# Learned estimates of DFT results for known or invented materials (not simulated directly)

We ran ML-DD-r2SCANH with spin-orbit coupling on monoclinic Y2Ti2SiO9 (C2/m) and found that its predicted band gap is 5.33 eV. When a-Si0.51Al0.18Hf0.17Zn0.14O1.77 is calculated with ML-r2SCAN+rVV10 (remark: a learned potential made the glass), the density is 3.97 g/cm³. We ran ML-r2SCAN with HSE06's shift on amorphous Si79La21 oxynitride with 76% N (remark: a learned potential made the glass; this method failed a lab check) and found that its predicted Tauc gap is 4.28 eV. We ran ML-r2SCAN with HSE06 band edges on a N vacancy in orthorhombic Ca2NH (calcium nitride hydride) (Pnma) (at the chemical potential limit most favorable to the defect) (remark: further charges may be stable) and found that its formation energy with Fermi level in mid gap is 0.12 eV. When Be2In2Bi3 (P-1) is calculated with ML-r2SCAN+rVV10, the bulk modulus is 39.8 GPa. We ran an ML model of a dielectric-dependent hybrid + spin-orbit coupling on K0.5Ag0.5NbO3/Sr0.5Pb0.5Sn0.5Ge0.5O3, coherently strained to (001)-oriented SrTiO3 (remark: this method failed a lab check) and found that its hole barrier from the first layer into the second is -0.20 eV. When SrHf0.5Ge0.5O3/SrZr0.25Ti0.75O3, coherently strained to (001)-oriented KTaO3 is calculated with an ML model of a dielectric-dependent hybrid + spin-orbit coupling (remark: this method failed a lab check), the hole barrier from the first layer into the second is -0.45 eV. When Sr(111) on a molybdenum disilicide-structured MoSi2(001) substrate is calculated with ML-r2SCAN+rVV10 (remark: this method failed a lab check), the work of separation is 2.18 J/m².